Surrogate-model predictions

With ML-HSE, we obtain for Nb1 O6 Sc1 Sr2 (space group C2/m, monoclinic) a predicted VBM–CBM gap of 4.5 eV. Calculations on Al2 Te4 Zn1 (space group Pmn2<sub>1</sub>, orthorhombic) with ML-HSE yield a predicted VBM–CBM gap of 2.1 eV.